Predictions of a model fitted to DFT.

[ML-DD-RSH-CAM] zinc carbonate [R-3c, No. 167], titanium incorporated on the zinc sublattice (Ti_Zn) (remark: further charges may be stable): transition level above valence band (0/-1) = 7.05 eV
[ML-r2SCANh] KScHf₃Ti₄O₁₆ [P1, No. 1]: electronic permittivity = 4.21
[ML-r2SCAN+rVV10] Sc₈Bi₆SeO [I422, No. 97], (001) face: work function = 3.83 eV
[ML-r2SCAN+rVV10 with HSE06 band edges] Td-WTe₂/ML h-BN (remark: this method failed a lab check): electron barrier = 3.49 eV
[ML-r2SCAN with HSE06 band edges] GaAlP2 [R3m], Cr on Al's site (remark: further charges may be stable): transition level above valence band (0/-1) = 1.41 eV
[ML-DFT-r2SCAN] SiNi₃₂As₃ [P-31c, No. 163], (11-20) face: surface energy = 2.06 J/m2
[ML-DFT-HSE06] rubidium tellurate [R3, No. 146], (0001) face, from the bulk band edges: ionization potential = 5.95 eV
[ML-DFT-r2SCAN] FeCoIr₂ [I-4m2, No. 119], (114) face: work function = 5.03 eV
[ML-r2SCAN with hybrid band edges] interface between amorphous CaO and InP (remark: a learned potential made the glass; this method failed a lab check): electron barrier = 1.96 eV
[ML-DFT-r2SCAN] melt-quenched amorphous nickel-aluminum-silicon (44 at.% Ni, 39 at.% Al and 17 at.% Si) (remark: a learned potential made the glass): density = 5.46 g/cm³
[ML-r2SCAN+rVV10] amorphous P41Ni39B20 oxide (remark: a learned potential made the glass): Young's modulus = 61 GPa
[ML-r2SCAN with hybrid band edges] interface between amorphous Nb₀.₉Sm₀.₁O₂.₄ and Ge (remark: a learned potential made the glass; this method failed a lab check; 4f levels left out): electron barrier = 1.16 eV